These calculated values have been blurred a little, so none is exact.

In approximate r²SCAN, the upper bound on the migration barrier (in all three dimensions) associated with interstitial hydrogen (H_i) diffusion in hexagonal lanthanum oxide (q = -1) is about 1.82 eV.
If approximate r²SCAN is used for interstitial palladium (Pd_i) diffusion in rutile germanium dioxide (q = +2), the resulting upper bound on the migration barrier (in all three dimensions) is about 1.54 eV.
The table lists the approximate r²SCAN upper bound on the migration barrier (in all three dimensions) for V_Al-mediated In_Al diffusion in wurtzite aluminum nitride (q = -3) as 2.99 eV.
Entry for V_Sn-mediated Nb_Sn diffusion in rutile tin dioxide (q = -3): approximate r²SCAN upper bound on the migration barrier (in all three dimensions) = about 4.9 eV.
In this work, the upper bound on the migration barrier (in all three dimensions) for interstitial palladium (Pd_i) diffusion in hexagonal lanthanum oxide (q = +2) at the approximate r²SCAN level is 2.00 eV.
With approximate r²SCAN, the upper bound on the migration barrier (in all three dimensions) for interstitial ruthenium (Ru_i) diffusion in corundum alumina (q = +2) (remark: At the highest saddle the closed shell isn't the lowest electronic state) is 5.60 eV.
With approximate r²SCAN, the upper bound on the migration barrier (in all three dimensions) for V_Ti-mediated Ni_Ti diffusion in C54 titanium disilicide is about 4.00 eV.
Approximate r²SCAN puts the upper bound on the migration barrier (in all three dimensions) for interstitial sulfur (S_i) diffusion in zircon-type ZrSiO4 (q = -2) (remark: In r2SCAN a form with the displaced host atom further from the guest, or the host further rearranged, lies up to 0.7 eV below the lowest compact form) at 0.47 eV.
Method: approximate r²SCAN; property: upper bound on the migration barrier (in all three dimensions); structure: V_N-mediated S_N diffusion in WC-type tantalum nitride; value: 7.93 eV.
For the upper bound on the migration barrier (within the (0 1 0) plane) for Fe migration by the interstitial mechanism in HfO2 (Pca21, polar orthorhombic, charge +3, unpaired electrons: 1) (remark: If the spin changes on the way, to 5 unpaired electrons, the barrier in r2SCAN could be as low as 2.20 eV; If the spin changes on the way, to 5 unpaired electrons, the barrier in HSE06 could be as low as 2.04 eV; If the spin changes on the way, to 3 unpaired electrons, the barrier in r2SCAN in the smaller cell could be as low as 2.30 eV), the approximate r²SCAN value is 3.74 eV.
For interstitial phosphorus (P_i) diffusion in wurtzite gallium nitride (q = +3), the upper bound on the migration barrier (in all three dimensions) at the approximate r²SCAN level of theory is 1.70 eV.
The approximate r²SCAN functional places the upper bound on the migration barrier (in all three dimensions) for interstitial hafnium (Hf_i) diffusion in bulk 2H-tungsten disulfide (q = 0) (remark: In r2SCAN a form with the displaced host atom further from the guest, or the host further rearranged, lies up to 0.2 eV below the lowest compact form; If the spin changes on the way, to 2 unpaired electrons, the barrier in r2SCAN could be as low as 0.64 eV; If the spin changes on the way, to 2 unpaired electrons, the barrier in HSE06 could be as low as 0.69 eV) at about 2.4 eV.
Here the upper bound on the migration barrier (in all three dimensions) for C migration by the interstitial mechanism in AlN (P63mc, wurtzite, charge +2) is given by approximate r²SCAN as 2.46 eV.
In this work, the upper bound on the migration barrier (in all three dimensions) for interstitial boron (B_i) diffusion in wurtzite gallium nitride (q = +1) at the approximate r²SCAN level is 2.2 eV.
Here the upper bound on the migration barrier (in all three dimensions) for interstitial silicon (Si_i) diffusion in wurtzite aluminum nitride (q = 0) is given by approximate r²SCAN as 1.55 eV.
Within the approximate r²SCAN approximation, the upper bound on the migration barrier (within the (0 1 0) plane) for interstitial carbon (C_i) diffusion in C54 titanium disilicide takes the value 0.99 eV.
Next is Ta migration by the interstitial mechanism in HfSiO4 (I41/amd, zircon-type, charge +2, unpaired electrons: 1), where approximate r²SCAN puts the upper bound on the migration barrier (in all three dimensions) at about 3.1 eV.
